A fitted model's guesses for real and hypothetical materials (not calculations):

At the ML-r²SCAN level, CdTeGeAsP in P1 (at 300 K) shows a κ<sub>ph</sub> of 2.87 W/m-K.
At the ML-r²SCAN level, orthorhombic Ag<sub>3</sub>Ir<sub>2</sub>Ga<sub>9</sub> in Immm, No. 71 shows an ε″ (interband, 1.5 eV) of 28.7.